Estimated by a model fitted to DFT

1. bixbyite In2O3 (Ia-3), Ba on In's site next to F on O's site: surrogate hybrid DFT (HSE06) (remark: shallow levels aren't counted) ε(0/+1) − Ev 0.49 eV
2. alpha-tin monoxide, O self-interstitial next to substitutional Si on the O site (O_i–Si_O): ML-predicted hybrid DFT (HSE06) (remark: shallow levels aren't counted) ε(+2/+4) − Ev 0.24 eV
3. ordered Hf0.5Zr0.5O2 (Pc, #7), substitutional Ba on the Zr site next to substitutional As on the O site (BaZr–AsO), an ordered alloy: ML-hybrid DFT (HSE06) (remark: shallow levels aren't counted) ε(+1/+3) − Ev 2.24 eV
4. baddeleyite-type hafnium oxide, Ni in an interstitial position next to Be in an interstitial position (Ni_i–Be_i): ML-estimated hybrid DFT (HSE06) (remark: shallow levels aren't counted) ε(+2/+3) − Ev 2.59 eV
5. 3C-SiC (F-43m), Au on C's site next to Be on Si's site: ML-predicted hybrid DFT (HSE06) (remark: shallow levels aren't counted) ε(0/+1) − Ev 0.59 eV
6. molybdenite (molybdenum disulfide) (P63/mmc, #194), substitutional Mg on the Mo site next to substitutional Ge on the Mo site (MgMo–GeMo): ML-predicted hybrid DFT (HSE06) (remark: shallow levels aren't counted) ε(−2/−1) − Ev 0.52 eV
7. cubic scandium oxide, H in an interstitial position next to substitutional Zr on the Sc site (H_i–Zr_Sc): ML-estimated hybrid DFT (HSE06) (remark: shallow levels aren't counted) ε(−2/0) − Ev 5.5 eV
8. alpha-alumina (R-3c, #167), N in an interstitial position next to substitutional Li on the Al site (N_i–Li_Al): surrogate hybrid DFT (HSE06) (remark: shallow levels aren't counted) ε(0/+1) − Ev 1.39 eV
9. cubic boron nitride, Li in an interstitial position next to substitutional O on the N site (Li_i–O_N): surrogate hybrid DFT (HSE06) (remark: shallow levels aren't counted) ε(0/+1) − Ev 3.64 eV
10. rutile tin dioxide (P42/mnm, #136), substitutional W on the Sn site next to substitutional In on the Sn site (WSn–InSn): estimated hybrid DFT (HSE06) (remark: shallow levels aren't counted) ε(0/+1) − Ev 2.71 eV
11. CuAu-I ordered InGaAs2 (P-4m2), Sb on In's site next to a vacancy of As, an ordered alloy: ML-estimated hybrid DFT (HSE06) (remark: shallow levels aren't counted) ε(+1/+3) − Ev 0.3 eV
12. rutile GeO2 (P42/mnm), Li on Ge's site next to a vacancy of Ge: estimated hybrid DFT (HSE06) (remark: shallow levels aren't counted) ε(0/+1) − Ev 0.7 eV
13. c-silicon, Ni in an interstitial position next to Pt on a lattice site (Ni_i–Pt_Si): ML-predicted hybrid DFT (HSE06) (remark: shallow levels aren't counted) ε(−1/0) − Ev 0.82 eV
14. hafnon (hafnium silicate), vacant Hf site next to substitutional Cu on the Hf site (VHf–CuHf): estimated hybrid DFT (HSE06) (remark: shallow levels aren't counted) ε(−3/−1) − Ev 2.09 eV
15. β-gallium oxide, vacant O site next to substitutional Mn on the Ga site (VO–MnGa): ML-predicted hybrid DFT (HSE06) (remark: shallow levels aren't counted) ε(−1/+1) − Ev 3.24 eV
16. wurtzite zinc oxide (P63mc, #186), substitutional Sn on the Zn site next to substitutional As on the O site (SnZn–AsO): ML-estimated hybrid DFT (HSE06) (remark: shallow levels aren't counted) ε(+1/+2) − Ev 0.45 eV
17. β-silicon nitride (P63/m, #176), N self-interstitial next to substitutional Ti on the Si site (N_i–Ti_Si): estimated hybrid DFT (HSE06) (remark: shallow levels aren't counted) ε(−2/−1) − Ev 4.06 eV
18. diamond-cubic germanium, Sb on a lattice site next to C on a lattice site (SbGe–CGe): ML-hybrid DFT (HSE06) (remark: shallow levels aren't counted) ε(0/+1) − Ev 0.64 eV
19. wurtzite beryllium oxide (P63mc, #186), vacant Be site next to substitutional Cu on the Be site (VBe–CuBe): surrogate hybrid DFT (HSE06) (remark: shallow levels aren't counted) ε(−1/0) − Ev 1.87 eV
20. wurtzite gallium nitride, Cl in an interstitial position next to C in an interstitial position (Cl_i–C_i): ML-predicted hybrid DFT (HSE06) (remark: shallow levels aren't counted) ε(−1/0) − Ev 2.81 eV
21. A-type lanthanum oxide, substitutional K on the La site next to substitutional Fe on the La site (KLa–FeLa): ML-predicted hybrid DFT (HSE06) (remark: shallow levels aren't counted) ε(+1/+2) − Ev 0.28 eV
22. rhombohedral lanthanum aluminate (R-3c, #167), substitutional Y on the La site next to substitutional Sr on the Al site (YLa–SrAl): surrogate hybrid DFT (HSE06) (remark: shallow levels aren't counted) ε(+2/+3) − Ev 0.08 eV
23. 2H-aluminum nitride, substitutional Zr on the Al site next to substitutional Sr on the Al site (ZrAl–SrAl): surrogate hybrid DFT (HSE06) (remark: shallow levels aren't counted) ε(+1/+2) − Ev 0.37 eV
24. 2H-WSe2 (P63/mmc), C on W's site next to Li on W's site: ML-hybrid DFT (HSE06) (remark: shallow levels aren't counted) ε(−3/−2) − Ev 1.14 eV